# Output of a DFT surrogate for real and hypothetical materials

At the ML-r²SCAN with hybrid band edges level, the a-Hf₀.₇Sn₀.₃O₂/Si interface (remark: a learned potential made the glass; this method failed a lab check) shows a conduction band offset (insulator relative to the semiconductor) of 0.58 eV.
According to ML-r²SCAN with hybrid band edges, the a-MgO/Si₃Ge interface (remark: a learned potential made the glass; this method failed a lab check) has a conduction band offset (insulator relative to the semiconductor) of 1.63 eV.
At the ML-r²SCAN with hybrid band edges level, amorphous Ti0.8Mg0.2O1.54N0.17 on GaN (remark: a learned potential made the glass; this method failed a lab check) shows a conduction band offset (insulator relative to the semiconductor) of 0.54 eV.
According to ML-r²SCAN with hybrid band edges, amorphous Ti0.8Ba0.2O1.8 on InGaAs2 (remark: a learned potential made the glass; this method failed a lab check) has a conduction band offset (insulator relative to the semiconductor) of 1.86 eV.